These calculated values have been blurred a little, so none is exact.

Approximate r2SCAN+rVV10 predicts the unrelaxed W_sep for monolayer BiOI on NbC(100) to be 0.0 J/m².
With exchange and correlation described by approximate r2SCAN+rVV10 with HSE06 band edges, the Schottky barrier Φn for the interface between Rh(111) and ZnAl2O4(001) (spinel structure) is 3.21 eV.
The approximate r2SCAN with HSE06 band edges prediction for the Schottky barrier Φp of YZn12 on CdZnTe2(001) (remark: this method failed its lab check) is about 1.1 eV.
Within approximate HSE06 hybrid DFT, the barrier to migration along the (0 0 1) plane for Pt_{i} migration in bulk 2H-MoS2 (q = 0) (remark: r2SCAN's barrier changed by -0.10 eV from the smaller supercell to the larger, so it may not be converged in the cell's size) comes to 1.12 eV.
In the approximate HSE06 hybrid DFT description of Sc substituting for Ga at the InAs/GaSb(001) heterointerface (1.33·10¹⁴ at./cm²), the segregation energy E_seg from the GaSb interior is -0.06 eV.
Here the electron barrier from the substrate into the film for the R3c BiAlO3(11-20)/Pm-3m SrTiO3(110) interface is given by approximate r2SCAN+rVV10 with HSE06 band edges as about 0.0 eV.
System: the C–H complex (C_{Ga}–H_{i}) in wurtzite GaN (No. 186); functional: approximate HSE06 hybrid DFT; metastable (2+/+) level's depth below the conduction band minimum: 1.14 eV.
For carbon occupying Ge or Si lattice sites at the interface of germanium on (001)-oriented silicon (0.84·10¹⁴ at./cm²), the change in band offsets (germanium relative to silicon) at the approximate r2SCAN meta-GGA level of theory is 0.0 eV.
When the I-42d AgAlSe2(101)/Fm-3m PbSe(100) interface is treated with approximate r2SCAN+rVV10 with HSE06 band edges, the electron barrier from the substrate into the film is 1.5 eV.
